Machine-learning estimates, not calculations

compound  case  theory  binding energy at E_F = the conduction band's bottom [eV]
monoclinic ZrO2  nearest-neighbor pair of interstitial O and a Co interstitial  surrogate HSE06  0.11